- Bi2TeO6 in P42/mnm, neutral Bi vacancy, Bi-rich: ML-r2SCAN+U formation energy 6.4 eV
- Al$_3$SnRh$_{24}$Au$_9$ in P$\bar{1}$, no. 2: ML-DFT (r2SCAN) plasma frequency 3.0 eV
- PbFCl-type LaSF(001)/cubic KCl(100) heterojunction: ML-r2SCAN+rVV10 with HSE06 band edges valence offset (film less substrate) 1.5 eV
- amorphous Fe–Hf–B–Te (65 at.% Fe, 8 at.% Hf, 21 at.% B and 6 at.% Te): ML-DFT (r2SCAN) (remark: a learned potential made the glass) formation energy 0.0 eV/atom
- K6Ir2O9 in Cm, (31-1) surface, from the bulk band edges: ML-hybrid DFT (HSE06) ionization potential 4.5 eV
- KSc(SeO$_4$)$_2$ in C2/m, no. 12, interchange of one O atom and one Se atom, charge: 0: ML-DFT (r2SCAN) energy to exchange two nearby atoms 7.0 eV
- Zn3Cd2GeB2O10 in Cm, Ge on Cd's site: ML-hybrid DFT (HSE06) (remark: further charges may be stable) transition level above valence band (+1/0) 3.1 eV
- amorphous SiMgBO$_x$ (Si:Mg:B = 67:29:4): ML-DFT (r2SCAN) (remark: a learned potential made the glass) static dielectric constant 5.4
- ordered Ba$_{0.6}$Ca$_{0.4}$O in P$\bar{3}$m1, no. 164: ML-DFT (r2SCAN) shear modulus 41 GPa
- Fe(110)–1L-HfS$_2$ interface: ML-r2SCAN+rVV10 unrelaxed work of separation 1.6 J/m²
- amorphous silicon zirconium phosphorus oxide (Zr/(Si+Zr+P) = 0.18, P/(Si+Zr+P) = 0.02): ML-r2SCAN with HSE06's shift (remark: a learned potential made the glass; this method failed a lab check) predicted Tauc gap 6.1 eV
- ZnS0.3125Se0.6875/Ge on In0.25Al0.75As(001): ML-HSE06 + SOC (remark: this method failed a lab check) electron barrier from the first layer into the second -0.2 eV